Output of a DFT surrogate for possibly hypothetical materials.

According to ML-r2SCAN, Ag3Ir/a-HfSiO4 (remark: a learned potential made the glass) has a unrelaxed work of separation of 0.37 J/m².
According to ML-r2SCAN, crystalline AuLa/a-ZrO2, interfacial oxygen 4.5 nm⁻² (remark: a learned potential made the glass) has a unrelaxed work of separation of 3.80 J/m².
At the ML-r2SCAN level, crystalline Zr3NbN4/a-ZrO2 (remark: a learned potential made the glass) shows a unrelaxed work of separation of 2.55 J/m².
According to ML-r2SCAN, crystalline Pd/a-HfSiO4 (remark: a learned potential made the glass) has a unrelaxed work of separation of 0.64 J/m².